| crystal | space group | case | theory | kL (no isotope scattering) [W/(m·K)] |
|---|---|---|---|---|
| nickel gallium sulfide NiGaS₂ | I2₁2₁2₁ | 300 K | ML-r2SCAN | 4 |